Estimates, from a fitted model

For each compound: ML-estimated volume per atom V₀ [Å³]; ML-estimated melting point [K]
Li<sub>3</sub>V<sub>3</sub>Cu<sub>4</sub>P<sub>3</sub>O<sub>18</sub>: 10.67 1300
Li<sub>2</sub>B<sub>7</sub>H<sub>2</sub>O<sub>6</sub>: 10.15 760
Y<sub>0.15</sub>La<sub>0.85</sub>MgRh: 22.6 1100
TbYbAg<sub>3</sub>As<sub>9</sub>Se<sub>18</sub>: 24.9 820
Zn2TeN2O13: 15.40 530
CrAs<sub>0.97</sub>P<sub>0.03</sub>H<sub>2</sub>O<sub>5</sub>: 10.07 1100
Lu<sub>3</sub>SbO<sub>7</sub>: 12.66 2400
YbNi10Re2: 12.40 1600
InGa3NSeSCl5: 24.7 800
Cs<sub>5</sub>Ag<sub>6</sub>(BO<sub>2</sub>)<sub>11</sub>: 15.75 1000
Cs<sub>5</sub>Au<sub>2</sub>S<sub>4</sub>Br<sub>9</sub>: 34.6 630
Ca<sub>0.6</sub>Eu<sub>0.4</sub>: 45.2 990
Pr<sub>3</sub>CCl<sub>5</sub>: 25.2 1300
Rb<sub>3.59</sub>Cs<sub>0.41</sub>Hf<sub>3</sub>Se<sub>14</sub> (C2/c): 30.4 1100
ZnAg<sub>2</sub>GeS<sub>4</sub>: 21.4 1200
MgBr2O10: 17.06 380